Surrogate-model predictions

baddeleyite-type hafnia, defect pair of antisite O on the Hf sublattice and Ni on the Hf site
functional: estimated HSE06
pair binding energy (positive if bound) for (Ni(Hf)–O(Hf)) (q = -2) formed from Ni(Hf) (q = -2) + O(Hf) (q = 0): 0.67 eV

cubic calcium fluoride (Fm-3m), defect pair of O at an interstitial site and Co at an interstitial site
functional: ML-predicted HSE06
pair binding energy (positive if bound) for (Co(i)–O(i)) (q = +1) formed from Co(i) (q = +1) + O(i) (q = 0): 1.38 eV

4H-SiC (P63mc), As on Si's site next to Ti on C's site
functional: ML-HSE06
pair binding energy (positive if bound) for neutral defects: 1.35 eV

alpha-quartz silica (P3221), defect pair of Cu at an interstitial site and Sc on the Si site
functional: ML-predicted HSE06
pair binding energy (positive if bound) for (Sc(Si)–Cu(i)) (q = -2) formed from Sc(Si) (q = -1) + Cu(i) (q = -1): -0.11 eV